Estimates, from a fitted model

Each compound, then its ML-estimated refractive index
CrBeAlHO₅: 1.93
MnH9N2O2F3 (P21/c): 1.49
Cs₃PdI₇: 2.23
CsFeHf0.05Zr0.95O4: 1.98
BaS₀.₅Se₀.₅: 2.22
SrH2SO5: 1.58
CsNbAl₂O₆: 1.79
Rb2Mg2(SeO4)3 (P213): 1.60
Cs₃MnCrO₈: 1.96
Cs2KScF6: 1.45
BiGe2KO6: 1.87
NaHf₂Hg₁₄P₈Br₁₃: 2.69
BaNi(CO₃)₂ (R-3m): 1.75
RbSbBe₄O₇: 1.71
TiSe₀.₁S₁.₉: 3.94
Sr₂AlBrN₂ (P2₁/m): 2.07
Sr₂P₂H₄O₉: 1.60
Na₂TeO₆H₄ (Pbca): 1.57
Al₂GaC₃: 2.73
Y₂SiI₂O₄: 1.97
K₂Mn₂ClF₇: 1.53
SbS₂PCl₆ (Immm): 1.96
Sr₂TiGe₂O₈: 1.80
Na₃YI₆: 1.88